The following values are all machine-learning estimates of the named functional's results, rather than calculations or measurements. Some random noise has been added.

Entry for the Au(111)-on-rock salt-type NbN(001) interface carrying 9.4 atoms of O per square nanometre (remark: not checked against measurements): ML-r2SCAN relaxed film-substrate work of separation = 0.2 J/m².
In ML-r2SCAN, the work of separation associated with the interface between W(110) and TaN-ended ε-Fe2N-type Ta2N(10-11) containing a sheet density of 3.5e14 O atoms per cm² (remark: not checked against measurements) is 2.1 J/m2.
Estimated relaxed separation energy per unit area for an overlayer of Cu(111) on pseudobrookite-type Ta3N5(011) with 3.6e14 Zr atoms per square centimetre at the buried interface (remark: this method failed its lab check) (ML-r2SCAN+rVV10): 2.0 J/m2.
In ML-HSE06, the neutral-pair binding energy (positive when the pair is more stable than its separate neutral parts) associated with the centre in TiO2 (I41/amd) resulting from the capture of the Zn interstitial by the Ti vacancy is 6.24 eV.
We consider a cluster of four Sn substituted next to a vacancy in germanium after capturing an interstitial Fe atom, for which the ML-HSE06 capture energy (drop in energy on adding one neutral interstitial to the neutral cluster) is 1.81 eV.
Within ML-r2SCAN, the segregation energy (dopant energy at the best interface site minus that inside the semiconductor) for the W interstitial in the interfacial region of TiGe2/SiGe(001) (remark: an idealized interface) comes to -2.0 eV.
ML-r2SCAN+rVV10 interfacial work of separation for the Mg(0001)/W-ended WC(0001) (tungsten carbide structure) boundary decorated with an amount of F equivalent to 0.57 ML (remark: this method has passed no lab check, and failed one on pairs that react): about 2.2 J/m².
The ML-r2SCAN functional places the relaxed work of separation for IrO2(101) (rutile structure) coated with Cu(111), with 2.0 atoms of O per square nanometre at the boundary (remark: not checked against measurements) at 2.0 J/m².
At the ML-r2SCAN level, the dopant segregation energy (best interface site relative to the semiconductor interior, negative if the interface is preferred) for a single B atom replacing Si at the boundary between Si(001) and a film of RhGe (remark: an idealized interface) is -0.8 eV.
In this work, the solute segregation energy (energy with the dopant at its preferred interface site less that with it in the semiconductor) for a substitutional S atom at the interface of Mo on SiGe(110) (remark: an idealized interface) at the ML-r2SCAN level is -2.81 eV.
With the ML-HSE06 functional, the trap binding energy (last interstitial only, all species neutral, positive if trapped) for interstitial vanadium attached to a monovacancy with one B substituted in its first shell in germanium works out to 4.2 eV.
This section concerns a complex of a vacancy on the Y sublattice and the Al_Y substitutional defect at nearest-neighbour separation in Y2O3 (Ia-3), whose pair dissociation energy (energy needed to split the neutral pair into isolated neutral defects) in ML-HSE06 is about 0.01 eV.
Applied to the nearest-neighbour configuration of one Ba atom in place of a host Al atom and one Cu atom in an interstitial position in LaAlO3, ML-HSE06 gives the pair dissociation energy (energy needed to split the neutral pair into isolated neutral defects) as 4.2 eV.
ML-r2SCAN relaxed separation work for the interface between In(101) and C54-type TiSi2(010) containing a sheet density of 3.7e14 Si atoms per cm² (remark: not checked against measurements): about 1.2 J/m².
The ML-HSE06 value of the pair dissociation energy (energy needed to split the neutral pair into isolated neutral defects) for Si (Fd-3m) with an interstitial Sc atom sitting right next to substitutional Ba on the Si site is 2.53 eV.
